{"formula": "MnSc2Se4", "sg": "Fd-3m", "case": "Mn and Sc on each other's sites, charge: 0", "xc": "ML-r2SCAN", "energy to exchange two nearby atoms [eV]": 1.0}
{"formula": "melt-quenched amorphous As13Ga31Se56", "xc": "an ML model of a learned potential", "density [g/cm³]": 4.5}
{"formula": "amorphous Ge73Mg27 oxide", "xc": "ML-r2SCAN", "remark": "a learned potential made the glass", "formation energy [eV/atom]": -2.3}
{"formula": "Fe1 La2 O2 P2 Ru1", "sg": "Cm, monoclinic", "xc": "ML-r2SCAN", "shear modulus [GPa]": 54}
{"formula": "melt-quenched amorphous As23S14Se6Te57", "xc": "ML-r²SCAN+rVV10", "remark": "a learned potential made the glass", "density [g/cm³]": 5.1}
{"formula": "Mg1 O4 Zn3", "sg": "Cm, monoclinic", "case": "substitutional Li impurity at the Mg site (Li_Mg), in the growth limit that most favours this defect", "xc": "ML-r²SCAN with HSE06 band edges", "remark": "further charges may be stable", "formation energy with Fermi level in mid gap [eV]": 0.7}
{"formula": "orthorhombic RuB2(110)/cubic GaN(100) interface", "xc": "ML-r²SCAN+rVV10 with HSE06 band edges", "remark": "this method failed a lab check", "electron barrier [eV]": 1.0}
{"formula": "Cd1 Hg2 Te6 Zn3", "sg": "C2/c, monoclinic", "case": "antisite Te on the Cd sublattice (Te_Cd)", "xc": "ML-HSE06", "remark": "further charges may be stable", "transition level above valence band (+1/0) [eV]": 0.3}